Estimated by a model fitted to DFT

β-Ga2O3, Ag at a Ga site paired with a Cl atom at an interstitial site | estimated HSE06 | charge-neutral pair binding energy: 2.4 eV
hexagonal La2O3, carbon substituting for lanthanum next to yttrium on the lanthanum site | estimated HSE06 | binding energy (positive if they attract) (C_La(+2) + Y_La(0) → C_La–Y_La(+2)): 0.39 eV
wurtzite AlN, Mg occupying one Al site with Be at an interstitial site as its nearest neighbour | estimated HSE06 | reaction energy gain for Mg_Al(-1) + Be_i(+2) → Mg_Al–Be_i(+1): 1.62 eV
wurtzite GaN (space group P63mc), Hf on Ga's site next to Na on Ga's site | ML-HSE06 | binding energy (positive if they attract) (Hf_Ga(+1) + Na_Ga(-1) → Hf_Ga–Na_Ga(0)): 0.72 eV
HfSiO4 (space group I41/amd), Mo_Si-V_O complex | estimated HSE06 | binding energy (Fermi level at the valence band's top): -1.16 eV
bulk hexagonal BN, C at a N site paired with a Li atom at an interstitial site | ML-estimated HSE06 | binding energy (positive if they attract) (between neutral defects): 4.42 eV
HfZrO4 (space group Pc), Sc at a Hf site paired with W substituting for Hf, an ordered alloy | estimated HSE06 | energy gain upon Sc_Hf(-1) + W_Hf(+1) → Sc_Hf–W_Hf(0): 0.25 eV
4H-SiC, nearest-neighbour configuration of substitutional O on the C site and F occupying one C site | ML-estimated HSE06 | pair binding energy at total charge +3: -0.1 eV
polar orthorhombic HfO2, nearest-neighbour configuration of Se substituting for O and Re on the Hf sublattice | surrogate HSE06 | neutral binding energy: 0.79 eV
rutile TiO2 (space group P42/mnm), gallium replacing a titanium atom paired with a S_O substitution | ML-predicted HSE06 | binding energy (positive if they attract) (between neutral defects): 1.11 eV
zincite (ZnO), interstitial Fe immediately neighbouring substitutional Ga on the O site | estimated HSE06 | binding energy, neutral complex from neutral partners: 2.68 eV
zinc-blende GaSb, Lu substituting for Ga adjacent to Sn occupying one Ga site | ML-estimated HSE06 | binding energy associated with Lu_Ga(0) + Sn_Ga(+1) → Lu_Ga–Sn_Ga(+1): -0.01 eV
cubic Y2O3 (space group Ia-3), Ni_i interstitial beside a Si atom occupying an Y site | ML-estimated HSE06 | energy lowering upon pairing, Si_Y(+1) + Ni_i(+1) → Si_Y–Ni_i(+2): 0.75 eV
diamond, nearest-neighbour pair of an interstitial H atom and a single B atom replacing C | ML-HSE06 | energy lowering upon pairing, B_C(-1) + H_i(+1) → B_C–H_i(0): 2.07 eV
θ-Al2O3 (space group C2/m), complex of a P_Al substitution and an extra, interstitial chromium atom | ML-HSE06 | binding energy (positive if they attract) (P_Al(+2) + Cr_i(+3) → P_Al–Cr_i(+5)): -2.29 eV
monoclinic ZrO2 (space group P21/c), interstitial lithium beside substitutional aluminum on the zirconium sublattice | ML-HSE06 | binding energy (positive if they attract) (Al_Zr(-1) + Li_i(+1) → Al_Zr–Li_i(0)): 1 eV